# Machine-learning estimates for materials that may not exist (not first-principles results)

At the ML-r²SCAN level, the (011) facet of Sr8Y3ScNb4O24 [Cm, no. 8] (from the bulk band edges) shows an ionization potential (IP) of 5.21 eV. At the ML-r²SCAN level, the (110) facet of Rb2KTcO4 [I-4, no. 82] (from the bulk band edges) shows an ionization potential (IP) of 2.65 eV. According to ML-HSE06, the (011) facet of BaFeAs2O7 [P2_1/c, no. 14] (from the bulk band edges) has an ionization potential (IP) of 5.17 eV. According to ML-r²SCAN, the (111) surface of K2TiF6 [Fm-3m] (from the bulk band edges) has an ionization potential (IP) of 8.78 eV. According to ML-r²SCAN, the (100) facet of Li4Ge [P2_13, no. 198] (from the bulk band edges) has an ionization potential (IP) of 2.91 eV. At the ML-r2SCAN+rVV10 level, the (100) facet of Zn2TeSe [P-4m2, no. 115] (from the bulk band edges) shows an ionization potential (IP) of 5.55 eV. At the ML-r2SCAN+rVV10 level, the (010) surface of Bi2S3 [P-1] (from the bulk band edges) shows an ionization potential (IP) of 5.69 eV. At the ML-HSE06 level, the (0001) facet of CsNbSe2 [P6_3/mmc, no. 194] (from the bulk band edges) shows an ionization potential (IP) of 2.05 eV. At the ML-HSE06 level, the (11-1) facet of C20H42S2 [P-1, no. 2] (from the bulk band edges) shows an ionization potential (IP) of 5.44 eV. According to ML-HSE06, the (100) facet of RbTl2PaF8 [I-4m2, no. 119] (from the bulk band edges) has an ionization potential (IP) of 7.64 eV. At the ML-r2SCAN+U level, the (001) surface of Cu2WO4 [P-1] (from the bulk band edges) shows an ionization potential (IP) of 5.62 eV. At the ML-r2SCAN+rVV10 level, the (100) facet of Zn4HgTe5S3 [P4/mbm, no. 127] (from the bulk band edges) shows an ionization potential (IP) of 5.29 eV.